Surrogate-model predictions

Task: estimate the ML-predicted r2SCAN+rVV10 result for praseodymium dihydride (111) grown on copper gallium diselenide (110) (remark: this method failed a lab check: work of separation).
Answer: work of separation 1.22 J/m²

Task: estimate the ML-predicted r2SCAN+rVV10 result for lanthanum copper oxysulfide (001) grown on lanthanum oxyfluoride (100).
Answer: work of separation 1.09 J/m²

Q: What does ML-predicted r2SCAN+rVV10 give for Cmcm ZrSi2(001) on P63mc CdS(10-10) (remark: this method failed a lab check: work of separation)?
A: The work of separation is 0.99 J/m².

Q: What does ML-predicted r2SCAN+rVV10 give for BaPd(111) grown on Nb$_{2}$B$_{3}$(010)?
A: The work of separation is 2.37 J/m².

Task: estimate the ML-predicted r2SCAN+rVV10 result for platinum(II) sulfide (100) grown on indium monoselenide (0001) (P$\bar{6}$m2).
Answer: work of separation 0.67 J/m²

Task: estimate the ML-predicted r2SCAN+rVV10 result for Na(110) on MoSi-ended Mo3Si(001) (A15 structure) (remark: this method has passed no lab check, and failed one on pairs that react).
Answer: work of separation 1.52 J/m²

Task: estimate the ML-predicted r2SCAN+rVV10 result for Pm-3m MgPd(110) on Fd-3m Ti2C(100).
Answer: work of separation 2.39 J/m²

Q: What does ML-predicted r2SCAN+rVV10 give for Ba$_{2}$NF(01$\bar{1}$2) grown on thallium indium diselenide (100)?
A: The work of separation is 0.43 J/m².

Task: estimate the ML-predicted r2SCAN+rVV10 result for R-3m HgIn(10-14) on P42/nmc ZrO2(001) (remark: this method failed a lab check: work of separation).
Answer: work of separation 0.48 J/m²

Q: What does ML-predicted r2SCAN+rVV10 give for Pa-3 PdAs2(111) on R-3m Sb2Te3(0001) (remark: this method failed a lab check: work of separation)?
A: The work of separation is 0.86 J/m².

Q: What does ML-predicted r2SCAN+rVV10 give for NbIr$_{3}$(110) grown on Cu$_{3}$Sn(100)?
A: The work of separation is 3.82 J/m².

Task: estimate the ML-predicted r2SCAN+rVV10 result for vanadium(110) grown on ruthenium diantimonide (110) (remark: this method failed a lab check: work of separation).
Answer: work of separation 2.8 J/m²

Q: What does ML-predicted r2SCAN+rVV10 give for FeNi(100) grown on ditungsten boride (001)?
A: The work of separation is 4.88 J/m².

Q: What does ML-predicted r2SCAN+rVV10 give for SrMg(110) grown on cubic germanium telluride (110) (remark: this method failed a lab check: work of separation)?
A: The work of separation is 1.34 J/m².

Q: What does ML-predicted r2SCAN+rVV10 give for YMg(111) grown on SrMg$_{2}$Sb$_{2}$(0001) (remark: this method failed a lab check: work of separation)?
A: The work of separation is 1.61 J/m².

Q: What does ML-predicted r2SCAN+rVV10 give for zirconium dodecaboride (110) grown on copper gallium sulfide (110) (remark: this method failed a lab check: work of separation)?
A: The work of separation is 2.01 J/m².